{"formula": "Ni2Pt", "sg": "P-1", "case": "Ni and Pt on each other's sites, charge: 0", "xc": "ML-r2SCAN meta-GGA", "energy to exchange two nearby atoms [eV]": 0.14}
{"formula": "Sc2Sb5IrO18", "sg": "P63/mmc, hexagonal", "case": "Sc_Ir + Ir_Sc antisite pair, charge: 0", "xc": "ML-r2SCAN meta-GGA", "energy to exchange two nearby atoms [eV]": 1.75}